Approximate values from a learned model for real and hypothetical materials (not first-principles results)

the Ca-Rh-Al compound CaRh2Al10 (#63) was studied in ML-r²SCAN, where its unscreened plasma frequency equals 2.73 eV.
Within ML-r²SCAN, BFeSn (#74) is found to have an unscreened plasma frequency of 3.01 eV.
Zn15RuO16 (zinc ruthenium oxide) (#226) was studied in ML-r²SCAN, where its unscreened plasma frequency equals 0.87 eV.
Cs2Ta3S6 (cesium tantalum sulfide) (#36) was studied in ML-r²SCAN, where its unscreened plasma frequency equals 1.84 eV.
the Mg-Al-Ga compound MgAlGa (#63) was studied in ML-r²SCAN, where its unscreened plasma frequency equals 7.42 eV.
Within ML-r²SCAN, the Hf-Ag compound Hf2Ag (#191) is found to have an unscreened plasma frequency of 3.95 eV.
ScCoRuP2 (I-4m2) was studied in ML-r²SCAN, where its unscreened plasma frequency equals 4.21 eV.
Within ML-r²SCAN+rVV10, Ba16Sr8La7YSe32 (#10) is found to have an unscreened plasma frequency of 2.33 eV.